orthorhombic NbB(010)/cubic Li₂Se(111) interface | ML-r2SCAN+rVV10 with HSE06 band edges (remark: this method failed a lab check) | electron barrier height 0.5 eV